However they are worded, all statements below give machine-learned estimates of the named method's results, not calculations or measurements. Some random noise has been added.

For the (Sb_{O}–C_{Si}) defect complex in hafnon (HfSiO4), the E_bind (neutral pair from neutral constituents, positive means attraction) expected from ML-predicted DFT-HSE06 is about 2.8 eV.
The value we adopt for the ML-predicted DFT-HSE06 binding energy (energy released on pairing) for neutral pair from neutral constituents of the cadmium–vacancy complex (Cd<sub>Ti</sub>–V<sub>O</sub>) in tetragonal SrTiO<sub>3</sub> is 4.5 eV.
The ML-predicted DFT-HSE06 number for the binding energy (positive if they attract) (between neutral defects) of an Agᵢ-Ptᵢ pair in alpha-quartz SiO₂ (P3₂21) is about 2.0 eV.
Method: ML-predicted DFT-HSE06; property: binding energy (neutral defects, energy released on pairing); structure: Te on O's site next to interstitial Pd in Cu2O (Pn-3m); value: 0.7 eV.
Within the ML-predicted DFT-HSE06 approximation, the E_bind for neutral defects (positive if bound) for the N_i–Sn_Ga complex in zincblende GaAs takes the value 1.21 eV.
Estimated binding energy (separated minus paired, all defects neutral) for a single Se vacancy next to substitutional Na on the Mo site in single-layer MoSe$_2$ (ML-predicted DFT-HSE06): 2.2 eV.
The short answer is that the ML-predicted DFT-HSE06 binding energy (positive if they attract) (between neutral defects) for the complex formed by a Na dopant on a Sn site and the N interstitial (Na_Sn–N_i) in α-tin monoxide (No. 129) is 0.6 eV.
The ML-predicted DFT-HSE06 prediction for the binding energy (positive if they attract) (between neutral defects) of Ti on Al's site next to interstitial Au in rhombohedral LaAlO3 (R-3c) is 3.19 eV.
If you need the binding energy (positive if they attract) (between neutral defects) for P on B's site next to interstitial B in h-BN (P63/mmc), ML-predicted DFT-HSE06 gives about 3.50 eV.
For a vacancy of Ga next to interstitial Mo in zinc-blende GaAs (F-43m), we find the ML-predicted DFT-HSE06 pair binding energy (neutral defects, isolated defects minus complex) to be 3.7 eV.
In ML-predicted DFT-HSE06, the E_bind (neutral pair from neutral constituents, positive if bound) associated with the Cd(Zn)–F(Se) pair in zinc blende ZnSe is 1.0 eV.
In the case of the Cu-Se pair (Cu(i)–Se(O)) in alpha-quartz SiO2 (P3_221), the binding energy Eb for neutral defects (isolated defects minus complex) from ML-predicted DFT-HSE06 is 0.5 eV.
With exchange and correlation described by ML-predicted DFT-HSE06, the binding energy for neutral defects (energy cost of separating the pair) for a Pd interstitial next to S on the O site in α-quartz GeO2 (P3121, No. 152) is about 0.02 eV.
Estimated binding energy (positive if they attract) (between neutral defects) for C incorporated on the P sublattice adjacent to the Zr interstitial in gallium phosphide (ML-predicted DFT-HSE06): about 2.6 eV.
